Estimated by a model fitted to DFT

Task: estimate the ML-predicted r2SCAN+rVV10 result for an orthorhombic Ca3SiO(001)/tetragonal tin dioxide (100) stack.
Answer: ideal work of separation (W_sep) 1.87 J m⁻²

Q: What does ML-predicted r2SCAN+rVV10 give for tantalum(110) in contact with lanthanum indate (001) (remark: this method failed a lab check: a work of adhesion's change between two substrates)?
A: The separation work is 3.73 J m⁻².

Q: What does ML-predicted r2SCAN+rVV10 give for a cubic iron(110)/orthorhombic silver metagermanate (001) stack (remark: this method failed a lab check: work of separation)?
A: The ideal work of separation (W_sep) is 2.58 J m⁻².

Q: What does ML-predicted r2SCAN+rVV10 give for a tetragonal magnesium silicon arsenide (100)/rhombohedral Ba3Nb2O8(0001) stack?
A: The ideal work of separation (W_sep) is 1.18 J m⁻².

Q: What does ML-predicted r2SCAN+rVV10 give for a tetragonal copper dialuminide (101)/hexagonal Pt2Ge(11-21) stack?
A: The ideal work of separation (W_sep) is 3.24 J m⁻².

Q: What does ML-predicted r2SCAN+rVV10 give for a cubic cadmium fluoride (111)/cubic cadmium telluride (110) stack?
A: The ideal work of separation (W_sep) is 0.33 J m⁻².

Task: estimate the ML-predicted r2SCAN+rVV10 result for a tetragonal HfSiS(001)/cubic Ca3SnO(100) stack (remark: this method failed a lab check: work of separation).
Answer: ideal work of separation (W_sep) 0.74 J m⁻²

Task: estimate the ML-predicted r2SCAN+rVV10 result for a cubic thorium(100)/orthorhombic magnesium germanium nitride (100) stack (remark: this method failed a lab check: work of separation).
Answer: ideal work of separation (W_sep) 2.42 J m⁻²

Task: estimate the ML-predicted r2SCAN+rVV10 result for an orthorhombic SrCaSn(001)/orthorhombic Sr2Sn(001) stack.
Answer: ideal work of separation (W_sep) 1.34 J m⁻²

Task: estimate the ML-predicted r2SCAN+rVV10 result for a cubic lithium antimonide (110)/orthorhombic Ca3SiO(001) stack.
Answer: ideal work of separation (W_sep) 0.85 J m⁻²

Task: estimate the ML-predicted r2SCAN+rVV10 result for a rhombohedral Pt3Te4(0001)/tetragonal Y2BiO2(101) stack.
Answer: ideal work of separation (W_sep) 0.83 J m⁻²

Task: estimate the ML-predicted r2SCAN+rVV10 result for I-42d ZnCN2(110) on Pnnm RuAs2(001).
Answer: ideal work of separation (W_sep) 0.9 J m⁻²

Task: estimate the ML-predicted r2SCAN+rVV10 result for aluminum(111) in contact with anatase-type titanium dioxide (101) (remark: this method failed a lab check: a work of adhesion's change between two substrates).
Answer: separation work 1.01 J m⁻²

Q: What does ML-predicted r2SCAN+rVV10 give for a tetragonal molybdenum dioxide (100)/hexagonal tantalum disilicide (0001) stack?
A: The ideal work of separation (W_sep) is 2.21 J m⁻².

Q: What does ML-predicted r2SCAN+rVV10 give for Pm-3m LaCd(111) on F-43m YPtSb(100) (remark: this method failed a lab check: work of separation)?
A: The ideal work of separation (W_sep) is 2.03 J m⁻².

Q: What does ML-predicted r2SCAN+rVV10 give for a cubic lithium bromide (110)/cubic dysprosium oxide (110) stack?
A: The ideal work of separation (W_sep) is 0.98 J m⁻².

Q: What does ML-predicted r2SCAN+rVV10 give for a rhombohedral gallium oxide (0001)/monoclinic XeF3(10-1) stack?
A: The ideal work of separation (W_sep) is 0.57 J m⁻².

Task: estimate the ML-predicted r2SCAN+rVV10 result for a cubic gold(111)/cubic thorium(100) stack.
Answer: ideal work of separation (W_sep) 3.15 J m⁻²

Q: What does ML-predicted r2SCAN+rVV10 give for a hexagonal titanium monoselenide (10-10)/tetragonal Nb4N5(001) stack?
A: The ideal work of separation (W_sep) is 1.09 J m⁻².

Q: What does ML-predicted r2SCAN+rVV10 give for a cubic niobium-tin(100)/orthorhombic calcium titanate (010) stack (remark: this method failed a lab check: work of separation)?
A: The ideal work of separation (W_sep) is 2.85 J m⁻².

Q: What does ML-predicted r2SCAN+rVV10 give for Fm-3m Au(110) on Pbam Ca2SnO4(010) (remark: this method failed a lab check: work of separation)?
A: The ideal work of separation (W_sep) is 1.29 J m⁻².

Task: estimate the ML-predicted r2SCAN+rVV10 result for a hexagonal zinc(0001)/rhombohedral MgB9N(0001) stack (remark: this method failed a lab check: work of separation).
Answer: ideal work of separation (W_sep) 1.95 J m⁻²

Task: estimate the ML-predicted r2SCAN+rVV10 result for Fddd TiSi2(111) on Pm-3m ScPd3(100).
Answer: ideal work of separation (W_sep) 3.62 J m⁻²

Q: What does ML-predicted r2SCAN+rVV10 give for Nb(110) on Al-ended Ti2AlC(0001) (211 MAX structure) (remark: this method has passed no lab check, and failed one on pairs that react)?
A: The separation work is 3.88 J m⁻².

Q: What does ML-predicted r2SCAN+rVV10 give for a cubic aluminum arsenide (110)/cubic lithium bromide (110) stack?
A: The ideal work of separation (W_sep) is 0.77 J m⁻².

Q: What does ML-predicted r2SCAN+rVV10 give for an orthorhombic cadmium diphosphide (100)/monoclinic tantalum oxynitride (100) stack?
A: The ideal work of separation (W_sep) is 0.98 J m⁻².

Q: What does ML-predicted r2SCAN+rVV10 give for a hexagonal PtSn(10-10)/tetragonal zirconium trialuminide (001) stack?
A: The ideal work of separation (W_sep) is 2.06 J m⁻².

Q: What does ML-predicted r2SCAN+rVV10 give for a monoclinic titanium trisulfide (001)/trigonal barium magnesium niobate (11-20) stack?
A: The ideal work of separation (W_sep) is 0.4 J m⁻².

Task: estimate the ML-predicted r2SCAN+rVV10 result for Fm-3m Cu(100) on R-3m PdCoO2(0001).
Answer: ideal work of separation (W_sep) 4.52 J m⁻²

Q: What does ML-predicted r2SCAN+rVV10 give for magnesium(0001) in contact with corundum-type alumina(11−20) (remark: this method failed a lab check: a work of adhesion's change between two substrates)?
A: The separation work is 1.12 J m⁻².

Task: estimate the ML-predicted r2SCAN+rVV10 result for a cubic zinc selenide (111)A/rhombohedral RbDyO2(10-14) stack.
Answer: ideal work of separation (W_sep) 0.65 J m⁻²

Task: estimate the ML-predicted r2SCAN+rVV10 result for an orthorhombic strontium carbonate (101)/silica(001) [P41212] stack.
Answer: ideal work of separation (W_sep) 1.54 J m⁻²